Surrogate-model predictions

* P63/mmc PtSn(10-10) on I-42d ZnCN2(110): ML-r²SCAN+rVV10 (remark: this method failed a lab check: work of separation) separation work 0.5 J/m^2
* film of tetragonal BiOF(001) on NaCl-type NdN(100): ML-r²SCAN+rVV10 separation work 1.3 J/m^2
* film of marcasite-type NiSb2(010) on anosovite-type Ta3N5(001): ML-r²SCAN+rVV10 (remark: this method failed a lab check: work of separation) separation work 1.1 J/m^2
* film of face-centered cubic Pb(111) on trigonal Zr5Te6(10-10): ML-r²SCAN+rVV10 separation work 0.8 J/m^2